Output of a DFT surrogate (not calculations):

## SnN2F5 (Immm)
ML-r²SCAN+rVV10 results
cohesive energy Ec including the spin-orbit interaction: 3.90 eV atom⁻¹

## CaAu2F8 (C2/m)
ML-r²SCAN+rVV10 results
cohesive energy Ec including the spin-orbit interaction: 3.54 eV atom⁻¹

## NaMg4Bi2As (P4/mmm)
ML-r²SCAN+rVV10 results
cohesive energy Ec including the spin-orbit interaction: 2.39 eV atom⁻¹

## Y4RuIr (C2/c)
ML-r2SCAN results
cohesive energy Ec including the spin-orbit interaction: 5.31 eV atom⁻¹